ML-r2SCAN+SOC predicts that monoclinic Si2SeO3 in Cm has a r2SCAN Eg w/ SOC of 4.45 eV.
ML-r2SCAN gives hexagonal Hf4Te5 in P6_3/mmc a solar absorptivity of the opaque material of 52.1 %.
ML-r2SCAN+rVV10 predicts that monoclinic Bi9InMnTe5S6 in Cc (at a temperature of 300 K) has a 90% thermal conductivity accumulation frequency of 70.5 cm⁻¹.
ML-r2SCAN predicts that trigonal AlNi4La2Si in P-3m1 has a lowest volume plasmon energy Ep of 13.0 eV.
ML-r2SCAN gives RbZn2(AlO3)F2 in R32 a ΣI_IR of 3659 km/mol.
ML-r2SCAN+rVV10 predicts that orthorhombic AgSb2WF2 in Imm2 has a volumetric mass density of 7.99 g/cm3.
ML-HSE06+SOC predicts that Ge0.875Sn0.125/Si0.5625Ge0.4375 on Si0.75Ge0.25(001) has a predicted band gap of Ge0.875Sn0.125 of 0.243 eV.
ML-HSE06 gives RbSnSb3 in P-1 a predicted minimum vertical gap between the valence and conduction bands of 0.85 eV.
ML-r2SCAN gives orthorhombic NO2F in Imm2 a strongest infrared line wavenumber of 1669 cm⁻¹.
ML-r2SCAN predicts that orthorhombic Co2Fe2GaZn5Mn3 in Pbam has a saturation magnetisation μ_0M_s of 1.259 T.
ML-r2SCAN predicts that rhombohedral Sr2Ge3O8 in R-3m (at a temperature of 300 K) has a polycrystalline lattice thermal conductivity (100 nm grain size) of 5.1 W m⁻¹ K⁻¹.
ML-r2SCAN+D4 predicts that BiCuS2 in Pnma has a volumetric mass density of 6.45 g/cm3.